Estimated by a model fitted to DFT

- diamond (C), As–Co defect pair (As_C–Coᵢ): estimated HSE binding energy Eb for As_C⁺¹ + Coᵢ⁺¹ ⇌ (As_C–Coᵢ)⁺² (energy cost of separating the pair) -1.46 eV
- m-ZrO₂, C–Na defect pair (C_Zr–Na_Zr): ML-predicted HSE (remark: shallow levels aren't counted) (−1/0) charge transition level above the VBM 0.91 eV
- wurtzite GaN [P63mc], Ge on Ga's site next to Nb on Ga's site: estimated HSE (remark: shallow levels aren't counted) (+1/+2) charge transition level above the VBM 2.23 eV
- wurtzite BeO [#186], In–H defect pair (In_Be–Hᵢ): ML-predicted HSE binding energy Eb for neutral pair from neutral constituents (energy cost of separating the pair) 4.95 eV
- monoclinic HfO₂ [#14], Nb–Li defect pair (Nb_Hf–Liᵢ): surrogate HSE binding energy Eb for Fermi level at the host's own trapped hole's level (energy cost of separating the pair) -0.09 eV
- β-Si3N4 [P63/m], Sn on Si's site next to interstitial Li: surrogate HSE binding energy Eb for Sn_Si⁻² + Liᵢ⁺¹ ⇌ (Sn_Si–Liᵢ)⁻¹ (energy cost of separating the pair) 1.97 eV
- 2H-MoS₂ [#194], As–Be defect pair (As_Mo–Be_Mo): ML-predicted HSE binding energy Eb for As_Mo⁰ + Be_Mo⁻¹ ⇌ (As_Mo–Be_Mo)⁻¹ (energy cost of separating the pair) 0.78 eV
- Al₂O₃ [#167], interstitial W (Wᵢ) diffusion, corundum, net charge +6: surrogate r²SCAN migration barrier 4.93 eV
- diamond cubic Si [Fd-3m], Hf on Si's site next to interstitial Mn: ML-estimated HSE (remark: shallow levels aren't counted) (+1/+2) charge transition level above the VBM 0.4 eV
- ZrSiO4 [I41/amd], Fe on Zr's site next to Mo on Si's site: estimated HSE binding energy Eb for neutral pair from neutral constituents (energy cost of separating the pair) 3.28 eV
- zinc blende InP [#216], Se–Ti defect pair (Se_P–Ti_In): surrogate HSE binding energy Eb for neutral pair from neutral constituents (energy cost of separating the pair) 0.11 eV
- hafnon (HfSiO₄), In–Zr defect pair (In_Si–Zr_Si): estimated HSE binding energy Eb for In_Si⁻¹ + Zr_Si⁰ ⇌ (In_Si–Zr_Si)⁻¹ (energy cost of separating the pair) -0.04 eV
- α-quartz SiO2 [P3221], As on Si's site next to interstitial Cu: ML-estimated HSE binding energy Eb for neutral pair from neutral constituents (energy cost of separating the pair) 4.34 eV
- rutile stannic oxide [P42/mnm], substitutional calcium impurity at the tin site paired with a substitutional rhenium impurity at the tin site: ML-predicted HSE (remark: shallow levels aren't counted) (+1/+2) charge transition level above the VBM 0.23 eV
- BN [F-43m], vacancy of N next to interstitial Co: ML-predicted HSE (remark: shallow levels aren't counted) (+2/+3) charge transition level above the VBM 0.69 eV
- ordered Hf₀.₅Zr₀.₅O₂ [#7], La–Mn defect pair (La_Zr–Mnᵢ), chemically ordered alloy: ML-HSE (remark: shallow levels aren't counted) (−2/−1) charge transition level above the VBM 4.66 eV